Estimates, from a fitted model

# ML-estimated band-gap energy [eV]; ML-estimated shear modulus [GPa]
Al12GeO20: 7.40 110
Mg2SnSe4: 1.77 22.5
BaSiP2: 1.85 28.1
Y3In5O12: 3.75 67
Cs2AgBiBr5.11I0.89: 2.23 8.7
Mn0.99Li0.01Se (P63/mmc): 2.44 22.6
K2.98Tl0.02RhCl6: 2.04 8.5
K0.7Na0.3TbSe2: 2.89 23.8
SrP6Cd2Zn2Ge2: 1.38 34.9
RbBa4As3O: 1.08 16.9
Li2Cd2GeS5: 3.13 17.9
KS3ScSr: 3.17 29.8
K2La2Nb2Se9: 1.60 13.9
Ba5Sn2P6: 0.89 23.0
tetragonal BaNdCoO4 (I4/mmm): 1.63 61
Cs2HgTe2(H2O)2: 1.90 7.1
KLiSrS2: 4.05 21.4
As0.5In0.23Ga0.77P0.5: 1.80 43.7
monoclinic NdZnAgS3 (Cc): 2.28 29.9
Ca0.05Be0.95P2: 1.52 59
POI0.99Br0.01: 2.77 9.1
BaSnS2.7Te0.3: 2.01 18.7
Sr2MgGe0.15Si1.85O7: 6.79 47.5
Sr2MgS5: 2.65 25.5
Ga2SnHg6S11: 1.95 17.8
BaMg2Te3: 2.70 19.7
cubic K3LaCl6 (Fm-3m): 6.41 7.9
NaVAsO4: 1.63 27.0
Tm0.7Ho0.3B66: 0.86 159
Ba2Nb2Zn3Cu2O12: 2.34 52
Li0.7ZnCu0.3PS4: 2.47 17.7
TiAg0.06Cu1.94Te3: 0.32 23.3